Task: estimate the ML-PBEsol + spin-orbit coupling result for Ba$_{2}$Cr$_{8}$Ir$_{2}$MnSb$_{2}$ (No. 6).
Answer: phonon-limited resistivity at 300 K 133 μΩ cm